Rough figures, taken from calculations and perturbed at random.

Modelling H migration by the interstitial mechanism in YF3 (Pnma, orthorhombic, charge +1) with approximate r2SCAN, one finds that the (0 1 0) in-plane migration barrier is 0.7 eV.
Note that the approximate r2SCAN impurity segregation energy (interface minus bulk Al0.25Ga0.75N) for substitutional As on the N site at the Al0.25Ga0.75N/GaN(0001) interface (0.71·10¹⁴ at./cm²) is -0.24 eV.
Going by approximate r²SCAN+rVV10 with HSE06 band edges, the conduction band offset (PtSeTe relative to Mo0.5W0.5S2) for a PtSeTe/MoxW1−xS2 (x = 0.5) heterobilayer should be 0.05 eV.
Approximate r2SCAN predicts the energy change on moving the impurity from bulk germanium to the interface for S substituting for Ge or Si at the Ge/Si(001) heterointerface (1.69·10¹⁴ at./cm²) to be about -0.1 eV.
According to approximate r²SCAN+rVV10, the ideal work of separation (W_sep) for Pnma yttrium fluoride (010) with a P42/m palladium sulfide (110) overlayer equals about 0.81 J m⁻².
If you need the Eb (positive means attraction) for Vac_Sc³⁻ + H_i¹⁻ -> (Vac_Sc-H_i)⁴⁻ for a hydrogen interstitial defect adjacent to a scandium vacancy defect in bixbyite Sc2O3, approximate HSE06 gives -0.7 eV.
Next is migration of the palladium interstitial in 3C-SiC (q = +1, unpaired electrons: 1), where approximate r2SCAN puts the migration barrier for 3D diffusion at about 1.1 eV.
For zirconium-site germanium adjacent to oxygen-site fluorine in monoclinic ZrO2, the approximate r2SCAN lowest energy found at a separation of 3.75 Å relative to the nearest-neighbor pair (charge state +1) is 0.2 eV.
This section concerns interstitial Cu at the In0.5Ga0.5P/GaAs(001) interface (0.78·10¹⁴ at./cm²), whose impurity segregation energy (interface minus bulk In0.5Ga0.5P) in approximate r2SCAN is about -0.04 eV.
The hole barrier height for a zirconium carbide contact on silicon(001) (remark: this method failed its lab check), according to approximate r²SCAN with HSE06 band edges, is about 0.32 eV.
If approximate HSE06 is used for an oxygen interstitial defect adjacent to a substitutional carbon atom in alpha-Ge, the resulting Eb (positive means attraction) for neutral defects is about 0.43 eV.
For the E(solute in Si) − E(solute in Si0.75Ge0.25) for boron occupying germanium or silicon sites at the interface of silicon grown on (001)-oriented Si0.75Ge0.25 (1.66·10¹⁴ at./cm²) (remark: the alloy is an ordered stand-in), the approximate HSE06 value is 0.12 eV.
Q: What is the approximate HSE06 metastable ε(1+/0) − Ev for gallium-site indium adjacent to nitrogen-site carbon in wurtzite GaN (P63mc)? A: about 0.2 eV.
Property: Eb (positive means attraction) for neutral defects; system: gallium-site indium adjacent to gallium-site copper in zincblende GaAs; approximate HSE06 value: about -0.2 eV.
With exchange and correlation described by approximate r²SCAN (VASP, on a learned potential's structure, mesh ang: 32), the segregation energy per defect for a Σ5(310) copper grain boundary with phosphorus occupying interstitial position 1 is -0.6 eV.
Going by approximate HSE06, the Eb (positive means attraction) for neutral defects for a substitutional sulfur atom adjacent to a substitutional phosphorus atom in diamond (C) should be about 0.58 eV.
